{"compound": "single-layer SnO/TaN(100)", "method": "ML-r²SCAN+rVV10", "unrelaxed work of separation [J/m²]": 1.64}
{"compound": "MgBr2(0001) (P-3m1) deposited on RhTe(10-10) (P6_3/mmc)", "method": "ML-r²SCAN+rVV10", "remark": "this method failed a lab check", "work of separation [J/m²]": 0.21}
{"compound": "Al3 Cd2 In1 Sb8", "space_group": "Ama2", "system": "Sb on the Al site", "method": "ML-HSE06 hybrid DFT", "remark": "further charges may be stable", "transition level above valence band (0/-1) [eV]": 1.09}
{"compound": "In0.3125Ga0.6875As0.375Sb0.625/In0.625Ga0.375As0.8125Sb0.1875 heterojunction (substrate: InAs(001))", "method": "ML-HSE06 + SOC", "remark": "this method failed a lab check", "hole barrier from the first layer into the second [eV]": 0.22}
{"compound": "amorphous Si42Zr31Hf22Ti5 oxide", "method": "ML-r2SCAN meta-GGA", "remark": "a learned potential made the glass", "static dielectric constant": 11.4}
{"compound": "amorphous Y-Ge-In (33 at.% Ge and 26 at.% In, balance Y)", "method": "ML-r2SCAN meta-GGA", "remark": "a learned potential made the glass", "static dielectric constant": 19.9}
{"compound": "Ag4 Ga6 Ni11 Pd1 Pt3", "space_group": "I4/mmm", "method": "ML-r2SCAN meta-GGA", "predicted band gap [eV]": 0.00}
{"compound": "As4 Mg3 Zn2", "space_group": "C2/m", "method": "ML-r2SCAN meta-GGA", "formation energy [eV per atom]": -0.44}
{"compound": "In2 O1 Ra4", "space_group": "I4_1/amd", "method": "ML-r2SCAN meta-GGA", "formation energy [eV per atom]": -0.99}
{"compound": "ScMoCr2", "space_group": "C2/m", "system": "(101) surface", "method": "ML-r2SCAN meta-GGA", "work function [eV]": 3.59}
{"compound": "amorphous aluminum tin oxide (Al0.7Sn0.3O1.65)", "method": "ML-r²SCAN+rVV10", "remark": "a learned potential made the glass", "density [g/cm³]": 4.51}
{"compound": "YPd3 on 4H-SiC(000-1)", "method": "ML-r²SCAN with HSE06 band edges", "remark": "this method failed a lab check", "electron barrier [eV]": 1.48}
{"compound": "W5Si3 on Si(111), with segregated Mg", "method": "ML-r²SCAN with HSE06 band edges", "remark": "this method failed a lab check", "electron barrier [eV]": 0.44}
{"compound": "BaZn2As2", "space_group": "Pnma", "method": "ML-r2SCAN meta-GGA", "mean lattice thermal conductivity with one isotope of each element at 300 K by the Boltzmann equation in r2SCAN [W/(m K)]": 2.09}
{"compound": "N2 O1 Zr2", "space_group": "I4/mmm", "system": "neutral O vacancy defect, O-rich", "method": "ML-r2SCAN meta-GGA", "formation energy [eV]": 6.36}
{"compound": "In0.1875Al0.5Ga0.3125P/Al0.5625Ga0.4375As0.75P0.25 heterojunction (substrate: Al0.625Ga0.375P(001))", "method": "ML-HSE06 + SOC", "remark": "this method failed a lab check", "hole barrier from the first layer into the second [eV]": -0.44}